Values estimated by a neural network for materials that may not exist (not simulated directly)

- Na2Li2TeSe (P4mm): ML-r²SCAN+rVV10 valence-band density-of-states effective mass 2.68 m0
- Bi6NpO12 (#148): ML-r2SCAN meta-GGA valence-band density-of-states effective mass 18.8 m0
- RbNa2Pb2Br7 (I4/mmm): ML-r²SCAN+rVV10 valence-band density-of-states effective mass 0.88 m0
- ordered Sr3Sb1.5As0.5 (#14): ML-r²SCAN+rVV10 valence-band density-of-states effective mass 2.48 m0
- ordered Ba0.5Ca0.5ZrO3 (#44): ML-r2SCAN meta-GGA valence-band density-of-states effective mass 4.4 m0
- Ag3Na5Br8 (R-3m): ML-r²SCAN+rVV10 valence-band density-of-states effective mass 4.5 m0
- Li3CrO4Br (#215): ML-r2SCAN meta-GGA valence-band density-of-states effective mass 16.5 m0
- KIn3Se5 (P1): ML-r²SCAN+rVV10 valence-band density-of-states effective mass 2.12 m0
- SrIn4Se7 (#31): ML-r²SCAN+rVV10 valence-band density-of-states effective mass 2.72 m0
- Na2HfH6 (P-62m): ML-r2SCAN meta-GGA valence-band density-of-states effective mass 3.21 m0
- Ba3As(BS3)3 (R-3): ML-r²SCAN+U valence-band density-of-states effective mass 5.1 m0
- Sr2GeS3 (C2/c): ML-r²SCAN+rVV10 valence-band density-of-states effective mass 4.5 m0